Ti0.27Mo0.73 [Im-3m] / ML-estimated C12 / 180 GPa